The following values are all machine-learning estimates of the named functional's results, rather than calculations or measurements. Some random noise has been added.

Based on ML-predicted HSE06, the full dissociation energy (cost of separating the cluster into a vacancy and individual dopants, all neutral) for a vacancy with two Be and one Mg on neighbouring lattice sites in diamond-cubic Ge (Fd-3m) is estimated at 2.5 eV.
Estimated total binding energy (fully separated minus clustered, neutral charge states throughout) for a dopant-vacancy complex of composition PC2V in α-germanium (ML-predicted HSE06): 1.82 eV.
With the ML-predicted r2SCAN functional, the interfacial segregation energy for interstitial Nb at the boundary between SiGe(001) and a film of La<sub>0.6</sub>Sc<sub>0.4</sub>O<sub>1.5</sub> (remark: an idealized interface; a learned potential made the glass) works out to -1.93 eV.
The ML-predicted HSE06 number for the capture energy (drop in energy on adding one neutral interstitial to the neutral cluster) of silicon-I containing a single Mn interstitial attached to a vacancy whose nearest neighbours include one As is about 3.6 eV.
Within ML-predicted HSE06, the pair binding energy (energy of the isolated neutral defects minus that of the neutral pair) for Si at a site normally held by Mo directly beside a single P atom replacing Se in 1L-MoSe<sub>2</sub> comes to 0.4 eV.
In the case of a vacancy with three P and one N on neighbouring lattice sites in Ge, the total complex binding energy (summed formation energies of the neutral constituents minus that of the neutral cluster) from ML-predicted HSE06 is about 6.0 eV.
What does ML-predicted HSE06 give for the pair binding energy (energy of the isolated neutral defects minus that of the neutral pair) of an added Zr atom on top of the layer and substitutional As on the Se site side by side in 1L-MoSe<sub>2</sub>? 0.8 eV.
Here the dopant segregation energy for one In atom in place of a host Si atom in the interfacial region of PdCu<sub>3</sub>/Si(111) (remark: an idealized interface) is given by ML-predicted r2SCAN as -1.58 eV.
Q: What is the ML-predicted r²SCAN+rVV10 relaxed separation work for an overlayer of W(110) on NbC(110) with F at 0.58 monolayer coverage at the buried interface (remark: this method has passed no lab check, and failed one on pairs that react)? A: about 0.88 J m-2.
Applied to Li at a substitutional site paired with W in an interstitial position in diamond-cubic Ge, ML-predicted HSE06 gives the Eb for neutral pair from neutral constituents (positive if bound) as 2.4 eV.
As for Ga on Ge's site next to interstitial Pt in zinc-blende SiGe (F-43m, an ordered alloy), the pairing energy for neutral defects (positive if bound) with ML-predicted HSE06 comes out at 1.15 eV.
When Br at a substitutional site next to vanadium in an interstitial position in diamond cubic Si (Fd-3m, cubic) is treated with ML-predicted HSE06, the pair binding energy for neutral defects (energy cost of separating the pair) is 1.71 eV.
Modelling the Ni(001)/rock salt-type TaN(001) junction incorporating Cr impurities at 1.2e15 cm⁻² (remark: this method has passed no lab check, and failed one on pairs that react) with ML-predicted r²SCAN+rVV10, one finds that the impurity-modified work of separation is 4.10 J m-2.
With ML-predicted r2SCAN, the relaxed adhesion energy (work per area to split the interface, minimized over which surface keeps the impurity) for Mg(0001) bonded to baddeleyite-type HfO<sub>2</sub>(-111) with B at 13.7 atoms per nm² in between (remark: not checked against measurements) is 0.90 J m-2.
Turning to the W_i-Mg_Zr complex in zircon (ZrSiO4), the ML-predicted HSE06 binding energy of the complex for neutral pair from neutral constituents (energy cost of separating the pair) amounts to 6.7 eV.
